Fe5Nb4(110) slab in I4/mmm; ML-RPBE; ΔE_S (RPBE): -2.92 eV
MnSn2Br6(131) slab in C2/m, from the bulk band edges; ML-r2SCAN+rVV10; E_vac − E_VBM: 6.17 eV
Rh3Ir7 in I4/mmm; ML-r²SCAN; compression modulus: 351 GPa
amorphous Si0.66Al0.15B0.1Hf0.09O1.02N0.57; ML-r2SCAN+rVV10 (remark: a learned potential made the glass); mass density: 3.30 g/cm³